Estimates for ideal, clean interfaces

Sc3InN(100)/Cr2O3(10-11) interface; estimated r²SCAN+rVV10 (remark: this method failed a lab check: work of separation); interfacial work of separation: 3.82 J m⁻²
Ni3Se2(10-11)/NiMnSb(100) interface; estimated r²SCAN+rVV10; interfacial work of separation: 2.29 J m⁻²
HfH2(101)/Ta3N5(110) interface; estimated r²SCAN+rVV10 (remark: this method failed a lab check: work of separation); interfacial work of separation: 2.02 J m⁻²
V(110)/Rb2PbCl6(110) interface; estimated r²SCAN+rVV10 (remark: this method failed a lab check: work of separation); interfacial work of separation: 2.74 J m⁻²
Nb3Ge(100)/Cu2ZnSnSe4(100) interface; estimated r²SCAN+rVV10 (remark: this method failed a lab check: work of separation); interfacial work of separation: 2.95 J m⁻²
NbGa3(112)/Ti2GaC(0001) interface; estimated r²SCAN+rVV10; interfacial work of separation: 4.01 J m⁻²
paratellurite-structured TeO2(101) covered by Ta(110); estimated r²SCAN+rVV10 (remark: this method failed a lab check: a work of adhesion's change between two substrates); interfacial work of separation: 3.65 J m⁻²
Sc2Si2O7(110)/LiAlSi(110) interface; estimated r²SCAN+rVV10; interfacial work of separation: 0.81 J m⁻²
NiSb(10-11)/Zr5Al3C(10-10) interface; estimated r²SCAN+rVV10; interfacial work of separation: 2.98 J m⁻²
Mo(110)/CuBSe2(110) interface; estimated r²SCAN+rVV10 (remark: this method failed a lab check: work of separation); interfacial work of separation: 2.47 J m⁻²
YB2(11-20)/ZnO(11-20) interface; estimated r²SCAN+rVV10 (remark: this method failed a lab check: work of separation); interfacial work of separation: 2.55 J m⁻²
NbIr3(100)/As(0001) interface; estimated r²SCAN+rVV10; interfacial work of separation: 2.89 J m⁻²